# Properties predicted by machine learning for possibly hypothetical materials (not calculations)

tungsten(100) (Pm-3n) on top of monoclinic aluminum tantalate (010) / ML-r2SCAN+rVV10 with HSE06 band edges (remark: this method failed a lab check) / n-type Schottky barrier 0.90 eV
C2/c Pd5B2(100) on P63mc BeO(0001)A / ML-r2SCAN+rVV10 with HSE06 band edges (remark: this method failed a lab check) / n-type Schottky barrier 5.31 eV
Fm-3m Au(110) on P-62m SrAs(10-10) / ML-r2SCAN+rVV10 with HSE06 band edges (remark: this method failed a lab check) / n-type Schottky barrier 0.14 eV
hexagonal hafnium(10-10) on top of rhombohedral gallium germanium telluride (0001) / ML-r2SCAN+rVV10 with HSE06 band edges (remark: this method failed a lab check) / n-type Schottky barrier 0.69 eV
orthorhombic nickel diantimonide (010) on top of trigonal CaCd2Sb2(0001), fit 3 / ML-r2SCAN+rVV10 with HSE06 band edges (remark: this method failed a lab check) / n-type Schottky barrier 0.74 eV
cubic tantalum carbide (100) on top of rhombohedral Sr3P2O8(0001) / ML-r2SCAN+rVV10 with HSE06 band edges (remark: this method failed a lab check) / n-type Schottky barrier 4.12 eV
Fm-3m ScSb(100) on Fm-3m Cs2ZrCl6(111) / ML-r2SCAN+rVV10 with HSE06 band edges (remark: this method failed a lab check) / n-type Schottky barrier 0.80 eV
monoclinic Pt6Si5(001) on top of tetragonal zirconium germanate (001) / ML-r2SCAN+rVV10 with HSE06 band edges (remark: this method failed a lab check) / n-type Schottky barrier 1.24 eV